Surrogate-model predictions

## Mg$_2$Si(110) on a RbCl(100) substrate
estimated r2SCAN+rVV10 results
work of separation: 0.3 J/m²

## P6/mmm MgB2(10-11) on Pnma Ni2Si(001)
estimated r2SCAN+rVV10 results
work of separation: 3.1 J/m²

## SrCuAs(10$\bar{1}$0) on a SrO(100) substrate
estimated r2SCAN+rVV10 results
work of separation: 0.8 J/m²

## tetragonal YSi$_2$(001) on a CuSe$_2$(101) substrate
estimated r2SCAN+rVV10 results
work of separation: 1.8 J/m²

## HfTe$_5$(010) on a GaP(111)B substrate
estimated r2SCAN+rVV10 results
remark: this method failed a lab check: work of separation
work of separation: 0.3 J/m²

## Pb(110) on a Nb$_3$S$_4$(10$\bar{1}$0) substrate
estimated r2SCAN+rVV10 results
work of separation: 1.4 J/m²

## FeRh(110) on a TiAlN$_2$(001) [rock salt (100)] substrate
estimated r2SCAN+rVV10 results
work of separation: 2.9 J/m²

## ZrSiS(001) on a Ta$_3$Al$_2$C(100) substrate
estimated r2SCAN+rVV10 results
work of separation: 1.8 J/m²

## Fe$_2$B(101) on a Ta$_2$Ni(101) substrate
estimated r2SCAN+rVV10 results
work of separation: 5.1 J/m²

## LaRh(111) on an Ir$_2$P(100) substrate
estimated r2SCAN+rVV10 results
work of separation: 3.8 J/m²

## LaTe(100) on a cubic C(111) substrate
estimated r2SCAN+rVV10 results
remark: this method failed a lab check: work of separation
work of separation: 3.3 J/m²

## Au(111) on a Ta$_5$Ge$_3$(110) substrate
estimated r2SCAN+rVV10 results
work of separation: 3.5 J/m²